Rb5Sc4Si4O16F [I-4]
functional: ML-r²SCAN
largest thin-film piezoelectric coefficient e31,f: 0.216 C m⁻²

NpNiBaO6 [P312, no. 149]
functional: ML-r2SCAN+U and HSE06
largest thin-film piezoelectric coefficient e31,f: 0.54 C m⁻²

KPrSnSe4 [P21]
functional: ML-r2SCAN+rVV10 and r2SCAN
largest thin-film piezoelectric coefficient e31,f: 0.199 C m⁻²

ZnBa2SbP [Cmc2_1, no. 36]
functional: ML-r2SCAN+rVV10 and r2SCAN
largest thin-film piezoelectric coefficient e31,f: 0.247 C m⁻²

Cu2ZnSiS4 [Pmn21]
functional: ML-r²SCAN
largest thin-film piezoelectric coefficient e31,f: 0.167 C m⁻²

Er4Na5C4O16F [I-4, no. 82]
functional: ML-r²SCAN
largest thin-film piezoelectric coefficient e31,f: 0.40 C m⁻²

Rb5In15Cu2Se2S24 [Pc]
functional: ML-r²SCAN
largest thin-film piezoelectric coefficient e31,f: 0.331 C m⁻²

stannite CoCu2GeSe4
functional: ML-r2SCAN+U and HSE06
largest thin-film piezoelectric coefficient e31,f: 0.058 C m⁻²

La3MnGaS7 [P63]
functional: ML-r2SCAN and HSE06
largest thin-film piezoelectric coefficient e31,f: 1.35 C m⁻²

V2MgSi21O48 [C2, no. 5]
functional: ML-r2SCAN+rVV10 and r2SCAN
largest thin-film piezoelectric coefficient e31,f: 0.147 C m⁻²

WNiSiO6 [P1, no. 1]
functional: ML-r2SCAN+U and HSE06
largest thin-film piezoelectric coefficient e31,f: 1.11 C m⁻²

Sn2MgCaSrO7 [P2_1, no. 4]
functional: ML-r²SCAN
largest thin-film piezoelectric coefficient e31,f: 0.55 C m⁻²

Li2HoNiAgSb2 [F-43m]
functional: ML-r²SCAN
largest thin-film piezoelectric coefficient e31,f: 0.345 C m⁻²

HgBeTe2 [Pmn21]
functional: ML-r2SCAN+rVV10 and r2SCAN
largest thin-film piezoelectric coefficient e31,f: 0.168 C m⁻²

Be5Te4S [R3m]
functional: ML-r2SCAN+rVV10 and r2SCAN
largest thin-film piezoelectric coefficient e31,f: 0.237 C m⁻²

MgP [P-62m, no. 189]
functional: ML-r²SCAN
largest thin-film piezoelectric coefficient e31,f: 0.105 C m⁻²

half-Heusler SnRhTa
functional: ML-r²SCAN
largest thin-film piezoelectric coefficient e31,f: 0.82 C m⁻²

SnCaTeO6 [P312, no. 149]
functional: ML-r²SCAN
largest thin-film piezoelectric coefficient e31,f: 0.234 C m⁻²

SrV2O10As2 [Fdd2, no. 43]
functional: ML-r2SCAN+U and HSE06
largest thin-film piezoelectric coefficient e31,f: 0.50 C m⁻²

RaSn3O4 [P-62c]
functional: ML-r²SCAN
largest thin-film piezoelectric coefficient e31,f: 0.294 C m⁻²

SrLa2TeS3 [I-42d]
functional: ML-r2SCAN+rVV10 and r2SCAN
largest thin-film piezoelectric coefficient e31,f: 0.43 C m⁻²

Bi3AgK2 [P2_12_12_1, no. 19]
functional: ML-r²SCAN
largest thin-film piezoelectric coefficient e31,f: 0.119 C m⁻²

La13Gd3O24 [C2, no. 5]
functional: ML-r2SCAN and HSE06
largest thin-film piezoelectric coefficient e31,f: 0.0287 C m⁻²

Ga2RbCsAs2O7 [Imm2, no. 44]
functional: ML-r2SCAN and HSE06
largest thin-film piezoelectric coefficient e31,f: 0.42 C m⁻²